Surrogate-model predictions

formula & functional & remark & work of separation [J/m²] \\
\hline
WSi₂ (001) with a HfSi (210) overlayer & ML-predicted r2SCAN+rVV10 & - & 2.76 \\
Al₃Sc (111)/Y-terminated YB₂ (0001) stack & ML-predicted r2SCAN+rVV10 & this method has passed no lab check, and failed one on pairs that react & 2.3 \\
NiMnSb (100) with a LaCu₂ (101̄1) overlayer & ML-predicted r2SCAN+rVV10 & - & 2.63 \\
P21/m Ir4Si5(100) on P63/mmc Ru(0001) & ML-predicted r2SCAN+rVV10 & - & 3.71 \\
Cd (101̄0) with an YGe (010) overlayer & ML-predicted r2SCAN+rVV10 & - & 1.57 \\
Ni₃Si (100) with an Ag (100) overlayer & ML-predicted r2SCAN+rVV10 & - & 2.99 \\
Ba₅Ta₄O₁₅ (0001) with an In (101) overlayer & ML-predicted r2SCAN+rVV10 & this method failed a lab check: work of separation & 0.47 \\
ZrMo₂ (100) with a ZrN (100) overlayer & ML-predicted r2SCAN+rVV10 & - & 3.64 \\
CdAs₂O₆ (101̄0) with an Ir₃Si (001) overlayer & ML-predicted r2SCAN+rVV10 & this method failed a lab check: work of separation & 2.47 \\
AgAuF₄ (112) with a TaAs (103) overlayer & ML-predicted r2SCAN+rVV10 & this method failed a lab check: work of separation & 1.95 \\
Ibam Ti6Ge5(010) on P6/mmm YB2(10-11) & ML-predicted r2SCAN+rVV10 & - & 2.54 \\
PrSF (001) with a SmRh (100) overlayer & ML-predicted r2SCAN+rVV10 & this method failed a lab check: work of separation & 1.95 \\
A15 W (110) with a Rh (111) overlayer & ML-predicted r2SCAN+rVV10 & - & 5.69 \\
Be(0001) on BeAl2O4(100) (olivine structure) & ML-predicted r2SCAN+rVV10 & this method failed a lab check: a work of adhesion's change between two substrates & 1.76 \\
P63/mmc Re(10-10) on P-3m1 HfS2(0001) & ML-predicted r2SCAN+rVV10 & this method failed a lab check: work of separation & 1.55 \\
I4/mcm W5Si3(100) on I4/mmm Pa(101) & ML-predicted r2SCAN+rVV10 & - & 3.96 \\
CaO (100) with a ZnO (0001)A overlayer & ML-predicted r2SCAN+rVV10 & - & 1.38 \\
TiSe₂ (0001) with a TiN (100) overlayer & ML-predicted r2SCAN+rVV10 & - & 1.2 \\
MgPSe₃ (0001) with a ScRh₃ (111) overlayer & ML-predicted r2SCAN+rVV10 & this method failed a lab check: work of separation & 1.76 \\
YSe (100) with a TiSe₂ (0001) overlayer & ML-predicted r2SCAN+rVV10 & - & 1.37 \\
PbF₂ (110) with a Ba₂ZnO₃ (010) overlayer & ML-predicted r2SCAN+rVV10 & - & 0.59 \\
P63/mmc ScTe(10-10) on P-3m1 CaZn2As2(0001) & ML-predicted r2SCAN+rVV10 & this method failed a lab check: work of separation & 0.31 \\
SrTl (111) with a CoPt (100) overlayer & ML-predicted r2SCAN+rVV10 & - & 2.73 \\
Ta₂C (0001) with a Ni₃N (0001) overlayer & ML-predicted r2SCAN+rVV10 & - & 5.77 \\
PbBr₂ (001) with an AlN (101̄0) overlayer & ML-predicted r2SCAN+rVV10 & - & 0.65 \\
In₂Ge₂O₇ (110) with a tetragonal YSi₂ (103) overlayer & ML-predicted r2SCAN+rVV10 & this method failed a lab check: work of separation & 1.38 \\
Im-3m K(110) on P42/mnm IrO2(110) & ML-predicted r2SCAN+rVV10 & - & 1.79 \\
Cu₂CdSnS₄ (001) with a Lu (101̄0) overlayer & ML-predicted r2SCAN+rVV10 & this method failed a lab check: work of separation & 3.25 \\
CrB₄ (101) with an Y₃Ge₅ (011) overlayer & ML-predicted r2SCAN+rVV10 & - & 2.26 \\
Pm (0001) with a PtSn (101̄0) overlayer & ML-predicted r2SCAN+rVV10 & - & 2.75 \\
Pm (0001) with an InTe (100) overlayer & ML-predicted r2SCAN+rVV10 & - & 2.1 \\
Rb₂Se₃ (010) with a TbZn (100) overlayer & ML-predicted r2SCAN+rVV10 & this method failed a lab check: work of separation & 2.24 \\